Machine-learning estimates:

Calculations on Zr44C35N21 glass (density 2.191 g/cm³) with ML-r²SCAN+rVV10 (remark: a learned potential made the glass) yield a Young's modulus of 169 GPa.
Calculations on 77.8SrO–11.1In2O3–11.1SnO2 glass (mol%) with ML-r²SCAN+rVV10 (remark: a learned potential made the glass) yield a Young's modulus of 63 GPa.
Calculations on Sn45As8Te47 glass with ML-r²SCAN+rVV10 (remark: a learned potential made the glass) yield a Young's modulus of 26.2 GPa.
Calculations on 47.1Al2O3–26.5SiO2–26.5GeO2 glass (mol%) with ML-r²SCAN+rVV10 (remark: a learned potential made the glass) yield a Young's modulus of 119 GPa.